Predictions of a model fitted to DFT for known or invented materials (not calculations):

When a cubic TmAu(111)/monoclinic manganese phosphorus trisulfide (001) junction is calculated with ML-r2SCAN+rVV10 (remark: this method failed a lab check), the work of interfacial separation is 1.78 J/m2.

When the hexagonal copper aluminum oxide (10-10)/orthorhombic calcium hydride (001) interface is calculated with ML-r2SCAN+rVV10 with HSE06 band edges, the barrier height for holes going from CuAlO2 to CaH2 is 0.28 eV.

When monolayer SnSe2 on CoSi2(110) is calculated with ML-r2SCAN+rVV10, the unrelaxed work of separation W_sep is 3.51 J/m2.

We ran ML-r2SCAN+rVV10 on amorphous (ZrO2)0.564(Na2O)0.174(P2O5)0.168(BaO)0.094 (remark: a learned potential made the glass) and found that its energy of formation is -3.11 eV per atom.

We ran ML-HSE06 on a learned potential's paths on interstitial Mg (Mg_i) diffusion in CdMgAs4 in Pc (ion charge: 2, path: the easiest) and found that its diffusion barrier is 0.56 eV.

When Ti4Cu3HgO12 in Im-3 is calculated with ML-DFT (r2SCAN), the hole mass is 2.70 m_0.

When Sn5Y8P(110) surface in I-4 is calculated with ML-r2SCAN+rVV10, the surface energy σ is 1.25 J/m2.

We ran ML-r2SCAN+rVV10 on amorphous (SiO2)0.618(GeO2)0.258(Ga2O3)0.124 (remark: a learned potential made the glass) and found that its dens. is 3.00 g cm⁻³.

We ran ML-DFT (r2SCAN) on largely disordered RhZr on top of a-Al2O3 (remark: a learned potential made the glass; this method failed a lab check) and found that its effective workfunction Φ_eff is 3.71 eV.

We ran ML-r2SCAN with HSE06 band edges on ZrOs on Si(001) (remark: this method failed a lab check) and found that its n-type Schottky barrier is 0.24 eV.

We ran an ML model of the study of adsorption in HSE06 (starting from r2SCAN+rVV10's structures) on GaK3Te3(100) surface in P21/c and found that its E_ads(S) from HSE06 is 0.26 eV.

When In2CO5 in Pnma is calculated with ML-DFT (r2SCAN), the predicted band gap is 2.43 eV.